Estimates, from a fitted model

For each compound: ML-estimated Debye temperature [K]; ML-estimated melting point [kelvins]; ML-estimated formation enthalpy [eV atom⁻¹]; ML-estimated room-temperature thermal conductivity [W/(m K)]; ML-estimated compression modulus [GPa]
NaMgP 432 1365 -0.77 4.54 42.5
Cs2Yb2Nd2Se7 174 1641 -2.0 0.96 36.2
MgS₂Sr 372 1960 -2.1 3.66 60
NaAl₀.₉₉Ga₀.₀₁Si 376 1046 -0.19 4.18 41.7
Cu0.1Au0.9 175 1264 0.00 204 174
EuGa₂Ir₃ (No. 191) 279 1982 -0.61 13.6 166
P₂Ti₃ 489 2145 -1.2 8.5 154
Cu₀.₁₁Pt₁.₈₉ 245 1854 0.02 60 284
Ni₃Ta₂Zr 304 1819 -0.34 10.9 198
MoNi₃Se₁₁Zr₃ 249 1361 -1.0 1.83 59
GeRhSb₃ 264 1031 -0.29 2.91 101
HfLu 201 2011 -0.10 20.6 70
Mn₂.₁₅Ir₄.₉Ru₀.₁B₂ 307 1785 -0.34 11.4 266
Nb₀.₄₃W₀.₅₇ 341 2847 -0.06 117 250
Mg₂.₅₅Ni₀.₄₅Bi₀.₄₉₇₅Sb₁.₄₉₂₅O₀.₀₁ 234 1080 -0.44 1.98 49.4
Au₄LaSb₁₂ (No. 204) 197 932 -0.21 4.15 72
YRh₃B₀.₃₃C₀.₆₇ 364 1834 -0.65 14.6 198
Al₃Fe (No. 194) 566 1374 -0.27 7.2 110
Cr₂O₄Sn 409 1777 -2.1 3.60 129
LaReTb₂ 155 1406 -0.11 4.77 58
As₂CuNi₂O₂Sr₂ 268 1461 -1.3 6.3 78
K7CSN3 218 821 -0.53 1.16 22.3
AsVZrO 356 1909 -1.9 4.76 130
Cu₂Ni₁₂Sb₇ 317 1316 -0.25 26.7 142